Estimated by a model fitted to DFT

wurtzite GaN (space group P63mc), Te on N's site next to Zn on Ga's site / surrogate DFT-HSE06 / E_bind ((Te(N)-Zn(Ga)) (q = +2) from Te(N) (q = +2) + Zn(Ga) (q = 0), positive = bound): 1.63 eV
4H-SiC (space group P63mc), Sc on Si's site next to interstitial O / ML-estimated DFT-HSE06 / E_bind ((Sc(Si)-O(i)) (q = 0) from Sc(Si) (q = 0) + O(i) (q = 0), positive = bound): 1.33 eV